These calculated values have been blurred a little, so none is exact.

[approximate r2SCAN (VASP, relaxed)] The shift of the electron barrier for S for Ge in plane 2 (site 4, with 1 Ti and 4 Ge as neighbours) at a contact of amorphous Ti0.50Ge0.50 on Ge, sample 1 is about -0.25 eV.
Approximate HSE06 puts the transition level below conduction band (0/-1) for Fᵢ-Au_Si in diamond cubic silicon (Fd3̄m) at about -0.1 eV.
Next is diffusion of the Ga_In-Vac_In complex in indium(III) phosphide (F4̄3m, zinc-blende, 3- charge state), where approximate r²SCAN puts the top of the highest hop in which the guest moves at 2.4 eV.
When Si_Ge at the GaAs/Ge(001) heterointerface (2D concentration of 0.78×10¹⁴ atoms per cm²) is treated with approximate r²SCAN, the shift of the band offsets (GaAs less Ge) is -0.03 eV.
The table lists the approximate HSE06 transition level above valence band (+1/0) for Vac_O-Zr_Hf in ferroelectric orthorhombic hafnia as about 3.86 eV.
We report the approximate r2SCAN+rVV10 with HSE06 band edges electron barrier from the lower sheet into the upper for 1L-PtTeSe/1L-PdS₂ as -0.43 eV.
For migration of the nickel interstitial in indium(III) phosphide (F4̄3m, zinc-blende, 1+ charge state, unpaired electrons: 1), the migration barrier (in all three dimensions) expected from approximate r²SCAN is about 0.9 eV.
At the approximate r²SCAN level, the migration barrier (along [0 1 0]) for Sb migration by the interstitial mechanism in GeO2 (P42/mnm, rutile, charge +5) is 2.1 eV.
According to approximate HSE06, the binding energy (positive if they attract) (Sn_In(+1) + W_In(+1) → Sn_In–W_In(+2)) for W_In-Sn_In in IGZO (P2/m, long-range-ordered alloy) equals -0.03 eV.
Method: approximate HSE06+SOC; property: electron barrier from the first layer into the second; structure: the HgₓMg₁₋ₓS (x = 0.3125)/HgₓMg₁₋ₓS (x = 0.125) heterojunction on GaAs(110); value: 0.33 eV.
Method: approximate r²SCAN; property: transition level above valence band (+3/+1); structure: Vac_O-P_Si in zircon-type hafnium orthosilicate; value: about 0.82 eV.
The approximate r²SCAN number for the valence band offset (Ge less Si) of the Ge/Si(110) heterojunction is 0.9 eV.
With the approximate r2SCAN (VASP, on a learned potential's structure, cutoff ev: 450, mesh ang: 32) functional, the segregation energy per defect for a Σ5(210) Cu grain boundary with C at interstitial sites 1 and 2 works out to about -1.31 eV.
Entry for the Mg₂Sc₂O₅/4H-SiC insulator-semiconductor interface (remark: a learned potential made the glass): approximate r2SCAN with hybrid band edges hole barrier = 2.28 eV.
